At the ML-r²SCAN level, the neutral O vacancy (VO) in GeKLi$_{3}$O$_{4}$ (space group P$\bar{1}$, No. 2) (O-rich regime) shows a formation energy of 4.34 eV.

At the ML-r²SCAN level, a neutral O vacancy in Sr11Ta3O18 (space group P-3) (O-rich) shows a formation energy of 6.26 eV.

According to ML-r²SCAN, the neutral Co vacancy (VCo) in Al$_{3}$Co$_{5}$Pt$_{2}$ (space group R$\bar{3}$m, No. 166) (Co-rich regime) has a formation energy of 0.81 eV.

At the ML-r²SCANh level, the neutral Se vacancy (VSe) in AlGaSe (space group R$\bar{3}$m, No. 166) (Se-rich regime) shows a formation energy of 3.70 eV.

At the ML-r²SCAN level, the neutral Sc vacancy (VSc) in HNaO$_{8}$Sc$_{2}$Sn$_{2}$ (space group Pmc2$_{1}$, No. 26) (Sc-rich regime) shows a formation energy of 13.88 eV.

According to ML-r²SCAN, the neutral Na vacancy (VNa) in CaGaNa (space group Pnma, No. 62) (Na-rich regime) has a formation energy of 0.71 eV.

At the ML-r²SCAN+rVV10 level, the neutral Cu vacancy (VCu) in CrCuMgTe$_{3}$ (space group P2$_{1}$/m, No. 11) (Cu-rich regime) shows a formation energy of 0.04 eV.

At the ML-r²SCAN level, a neutral Li vacancy in LiBe7N5 (space group P63/mmc) (Li-rich) shows a formation energy of 2.92 eV.

At the ML-r²SCAN level, the neutral O vacancy (VO) in Cd$_{2}$O$_{4}$Ti (space group Pbam, No. 55) (O-rich regime) shows a formation energy of 3.76 eV.

According to ML-r²SCAN+rVV10, the neutral Se vacancy (VSe) in Se$_{3}$SnTl$_{2}$ (space group Cc, No. 9) (Se-rich regime) has a formation energy of 1.15 eV.

According to ML-r²SCAN, the neutral B vacancy (VB) in B$_{24}$Co$_{5}$Cr$_{27}$Dy$_{5}$ (space group Fmm2, No. 42) (B-rich regime) has a formation energy of 2.11 eV.

At the ML-r²SCAN+rVV10 level, a neutral Se vacancy in MgMoSe2 (space group P-6m2) (Se-rich) shows a formation energy of 3.62 eV.

According to ML-r²SCAN+rVV10, a neutral Se vacancy in Ca7Mg2Sb2Se6 (space group P-3m1) (Se-rich) has a formation energy of 5.17 eV.

According to ML-r²SCAN, the neutral Pd vacancy (VPd) in AgHoLa$_{7}$Pd$_{7}$Sc$_{8}$ (space group Immm, No. 71) (Pd-rich regime) has a formation energy of 2.32 eV.

At the ML-r²SCAN level, the neutral La vacancy (VLa) in As$_{2}$AuLa$_{2}$ (space group P$\bar{6}$m2, No. 187) (La-rich regime) shows a formation energy of 4.20 eV.

At the ML-r²SCAN level, the neutral Ti vacancy (VTi) in BaO$_{3}$Ti (space group C2/c, No. 15) (Ti-rich regime) shows a formation energy of 12.92 eV.

According to ML-r²SCAN+U, the neutral Co vacancy (VCo) in CoCr$_{2}$O$_{4}$ (space group Fd$\bar{3}$m, No. 227) (Co-rich regime) has a formation energy of 3.42 eV.

At the ML-r²SCAN level, a neutral Al vacancy in ReAl15C8 (space group P3m1) (Al-rich) shows a formation energy of 0.76 eV.

At the ML-r²SCAN level, the neutral Ti vacancy (VTi) in Nb$_{6}$Ta$_{2}$Ti (space group C2/m, No. 12) (Ti-rich regime) shows a formation energy of 2.69 eV.

According to ML-r²SCAN+rVV10, the neutral Se vacancy (VSe) in Ni$_{4}$Sb$_{3}$Se$_{5}$ (space group R3, No. 146) (Se-rich regime) has a formation energy of 1.92 eV.

At the ML-r²SCAN level, the neutral Cr vacancy (VCr) in C$_{3}$Cr$_{2}$Ti$_{2}$ (space group C2/m, No. 12) (Cr-rich regime) shows a formation energy of 2.90 eV.

At the ML-r²SCAN level, the neutral Rh vacancy (VRh) in Al$_{2}$Pt$_{9}$Rh (space group P4/mmm, No. 123) (Rh-rich regime) shows a formation energy of 0.50 eV.

At the ML-r²SCAN level, the neutral Lu vacancy (VLu) in LuN$_{4}$Ti$_{3}$ (space group Pm$\bar{3}$m, No. 221) (Lu-rich regime) shows a formation energy of 2.71 eV.

At the ML-r²SCAN level, the neutral C vacancy (VC) in C$_{7}$Nb$_{8}$ (space group P4$_{3}$32, No. 212) (C-rich regime) shows a formation energy of 0.88 eV.

According to ML-HSE06+D3, the neutral S vacancy (VS) in BiInS$_{3}$ (space group R$\bar{3}$, No. 148) (S-rich regime) has a formation energy of 2.09 eV.

According to ML-r²SCAN, the neutral C vacancy (VC) in C$_{4}$TaTi$_{3}$ (space group R$\bar{3}$m, No. 166) (C-rich regime) has a formation energy of 0.54 eV.

According to ML-r²SCAN, the neutral Mg vacancy (VMg) in MgPt$_{2}$Sc (space group P4/mmm, No. 123) (Mg-rich regime) has a formation energy of 2.34 eV.

At the ML-r²SCAN level, the neutral Te vacancy (VTe) in CuMn$_{2}$Te$_{2}$ (space group P4mm, No. 99) (Te-rich regime) shows a formation energy of 2.82 eV.

According to ML-r²SCAN, the neutral Mn vacancy (VMn) in CuMn (space group Cmcm, No. 63) (Mn-rich regime) has a formation energy of 1.40 eV.

According to ML-r²SCAN, a neutral Pd vacancy in Ti2CrPd9 (space group P4/mmm) (Pd-rich) has a formation energy of 1.63 eV.

At the ML-r²SCAN+rVV10 level, the neutral Ru vacancy (VRu) in Hf$_{4}$PdRu (space group P4/mmm, No. 123) (Ru-rich regime) shows a formation energy of 2.98 eV.

At the ML-r²SCAN level, the neutral Al vacancy (VAl) in AlMo$_{4}$ (space group P3$_{1}$21, No. 152) (Al-rich regime) shows a formation energy of 3.35 eV.